Surrogate-model predictions

zinc-blende GaAs (space group F-43m), S substituting for As adjacent to an interstitial Li atom; ML-estimated HSE06; energy lowering upon pairing, S_As(+1) + Li_i(+1) + 2 e⁻ → S_As–Li_i(0): -0.03 eV
β-Si3N4, oxygen on the nitrogen site next to a Zn_Si substitution; surrogate HSE06; pair binding energy at total charge 0: 1.57 eV